Estimated by a model fitted to DFT

According to surrogate r2SCAN+rVV10, γ′-Cu₃Al(021)/rhombohedral MoS₂(0001) (remark: this method failed a lab check: work of separation) has a work of separation of 0.7 J/m².
At the surrogate r2SCAN+rVV10 level, Fm-3m TiN(100) on P42/n Zr3Si(100) shows a work of separation of 2.45 J/m².
According to surrogate r2SCAN+rVV10, hexagonal NbB₂(0001)/cubic Li₂S(111) (remark: this method failed a lab check: work of separation) has a work of separation of 0.96 J/m².
According to surrogate r2SCAN+rVV10, monoclinic TaSe₃(102̄)/orthorhombic Co₂Si(100) has a work of separation of 2.44 J/m².
At the surrogate r2SCAN+rVV10 level, Fd-3m Ge(110) on R-3m B(11-20) shows a work of separation of 2.29 J/m².
At the surrogate r2SCAN+rVV10 level, tetragonal FePd(101)/anti-ThCr2Si2-type La₂BiO₂(103) shows a work of separation of 1.65 J/m².
According to surrogate r2SCAN+rVV10, hexagonal AcCl₃(101̄0)/rhombohedral RbLaSe₂(0001) has a work of separation of 0.23 J/m².
According to surrogate r2SCAN+rVV10, Cmc21 Ge2ON2(100) on P-3m1 Cs2PtC2(10-10) has a work of separation of 1.09 J/m².
At the surrogate r2SCAN+rVV10 level, MoSi2-type OsAl₂(001)/monoclinic InTaO₄(010) shows a work of separation of 2.34 J/m².
According to surrogate r2SCAN+rVV10, NaTl-type LiGa(111)/rhombohedral SbI₃(0001) (remark: this method failed a lab check: work of separation) has a work of separation of 0.57 J/m².
At the surrogate r2SCAN+rVV10 level, tetragonal Ti₅Te₄(110)/chalcopyrite CaGeN₂(100) (remark: this method failed a lab check: work of separation) shows a work of separation of 2.02 J/m².
At the surrogate r2SCAN+rVV10 level, hexagonal Pd₂Si(101̄0)/zircon-type TbVO₄(110) (remark: this method failed a lab check: work of separation) shows a work of separation of 1.09 J/m².
At the surrogate r2SCAN+rVV10 level, R-3 Pd20Te7(01-12) on R-3m Ba3As2O8(01-12) (remark: this method failed a lab check: work of separation) shows a work of separation of 0.77 J/m².
According to surrogate r2SCAN+rVV10, Bi(0001) on top of Sr-ended SrMoO₃(001) (cubic perovskite type) (remark: this method has passed no lab check, and failed one on pairs that react) has a work of separation of 0.71 J/m².
At the surrogate r2SCAN+rVV10 level, A15 Cr₃Si(100)/trigonal PtS₂(0001) (remark: this method failed a lab check: work of separation) shows a work of separation of 2.37 J/m².
According to surrogate r2SCAN+rVV10, P63/m Nb3Se4(10-10) on Pnnm FeSe2(010) (remark: this method failed a lab check: work of separation) has a work of separation of 1.08 J/m².
According to surrogate r2SCAN+rVV10, orthorhombic BaZnOS(110)/cubic ScPtSb(110) has a work of separation of 1.45 J/m².
At the surrogate r2SCAN+rVV10 level, cubic InAs(110)/orthorhombic RuSb₂(010) shows a work of separation of 1.21 J/m².
According to surrogate r2SCAN+rVV10, trigonal Ti₃O(101̄0)/trigonal Ta₂C(0001) has a work of separation of 4.22 J/m².
At the surrogate r2SCAN+rVV10 level, hexagonal Ti₂GaC(0001)/cubic NbC(100) shows a work of separation of 4.03 J/m².
According to surrogate r2SCAN+rVV10, tetragonal FePt(100)/hexagonal Nb₂AlC(0001) has a work of separation of 5.42 J/m².
At the surrogate r2SCAN+rVV10 level, α-Ti₃AlC₂(0001)/tetragonal ZnSnP₂(110) (remark: this method failed a lab check: work of separation) shows a work of separation of 3.14 J/m².
According to surrogate r2SCAN+rVV10, cubic KMgF₃(100)/tetragonal AgLaOS(102) has a work of separation of 1 J/m².
According to surrogate r2SCAN+rVV10, monoclinic Pt₃Si(101̄)/tetragonal PaAs₂(001) has a work of separation of 2.11 J/m².
According to surrogate r2SCAN+rVV10, fcc Pd(100)/tetragonal BaHI(001) (remark: this method failed a lab check: work of separation) has a work of separation of 0.9 J/m².
According to surrogate r2SCAN+rVV10, monoclinic ZrS₃(001)/orthorhombic Sr₂Sn(100) has a work of separation of 1.06 J/m².
According to surrogate r2SCAN+rVV10, cubic Ca(100)/cubic ScSe(100) has a work of separation of 1.11 J/m².
According to surrogate r2SCAN+rVV10, Im-3m Li(110) on P63/mmc RhTe(10-11) has a work of separation of 1.92 J/m².
At the surrogate r2SCAN+rVV10 level, RuAl(110) on top of Ta₂O₅(110) (B-type pentoxide type) (remark: this method failed a lab check: a work of adhesion's change between two substrates) shows a work of separation of 1.35 J/m².
At the surrogate r2SCAN+rVV10 level, Ag(111) on ZnO(11−20) (wurtzite structure) (remark: this method failed a lab check: a work of adhesion's change between two substrates) shows a work of separation of 1.02 J/m².
At the surrogate r2SCAN+rVV10 level, orthorhombic NaAlF₄(010)/monoclinic ScNbO₄(110) shows a work of separation of 1.12 J/m².
According to surrogate r2SCAN+rVV10, fcc Pt(110)/tetragonal Hf₂Ge(101) has a work of separation of 5.48 J/m².